Values estimated by a neural network for known or invented materials (not first-principles results).

We ran ML-r2SCAN meta-GGA on LuTi on a-HfSiO4, with 4.5 O/nm² at the interface (remark: a learned potential made the glass) and found that its rigid work of separation is 2.83 J/m².
When crystalline Pt3Ta on a-HfSiO4 is calculated with ML-r2SCAN meta-GGA (remark: a learned potential made the glass), the rigid work of separation is 1.91 J/m².
When Ir3Ag on a-Al2O3 is calculated with ML-r2SCAN meta-GGA (remark: a learned potential made the glass), the rigid work of separation is 1.02 J/m².
We ran ML-r2SCAN meta-GGA on NbSn on a-SiO2 (remark: a learned potential made the glass) and found that its rigid work of separation is 0.12 J/m².
When crystalline Zr3WC4 on a-ZrO2 is calculated with ML-r2SCAN meta-GGA (remark: a learned potential made the glass), the rigid work of separation is 2.01 J/m².
When crystalline TaAlC2 on a-HfO2 is calculated with ML-r2SCAN meta-GGA (remark: a learned potential made the glass), the rigid work of separation is 2.08 J/m².
We ran ML-r2SCAN meta-GGA on BaRu on a-Al2O3 (remark: a learned potential made the glass) and found that its rigid work of separation is 1.80 J/m².
We ran ML-r2SCAN meta-GGA on crystalline CrHfN2 on a-ZrO2, with 7 O/nm² at the interface (remark: a learned potential made the glass) and found that its rigid work of separation is 4.35 J/m².
When Pd3Ni on amorphous Al2O3 is calculated with ML-r2SCAN meta-GGA (remark: a learned potential made the glass), the rigid work of separation is 1.22 J/m².
When Al3Y on a-Al2O3, with 4.5 O/nm² at the interface is calculated with ML-r2SCAN meta-GGA (remark: a learned potential made the glass), the rigid work of separation is 2.47 J/m².
When Sr3Ba on a-Al2O3 is calculated with ML-r2SCAN meta-GGA (remark: a learned potential made the glass), the rigid work of separation is 2.50 J/m².
We ran ML-r2SCAN meta-GGA on Ba3Re on a-ZrO2 (remark: a learned potential made the glass) and found that its rigid work of separation is 2.85 J/m².
We ran ML-r2SCAN meta-GGA on Cu3Ir on a-Al2O3 (remark: a learned potential made the glass) and found that its rigid work of separation is 1.28 J/m².
When AlSc on a-HfSiO4 is calculated with ML-r2SCAN meta-GGA (remark: a learned potential made the glass), the rigid work of separation is 2.45 J/m².
When Au3Mo on a-Al2O3 is calculated with ML-r2SCAN meta-GGA (remark: a learned potential made the glass), the rigid work of separation is 0.70 J/m².
We ran ML-r2SCAN meta-GGA on FeTi on amorphous SiO2 (remark: a learned potential made the glass) and found that its rigid work of separation is 2.52 J/m².